Estimated by a model fitted to DFT

crystal; functional; remark; work of separation [J/m²]
Pm-3m YbHg(111) on top of Fddd Ag2SO4(001); estimated r2SCAN+rVV10; this method failed a lab check: work of separation; 1.9